Approximate values from a learned model for materials that may not exist (not calculations):

Calculations on Ti4CBi2 [I4/mmm] with ML-r2SCAN yield a predicted energy band gap of 0.00 eV. Calculations on Ta15Zn3Ru20Pt2 [P4/mmm] with ML-r2SCAN yield a ħω_p of 2.71 eV.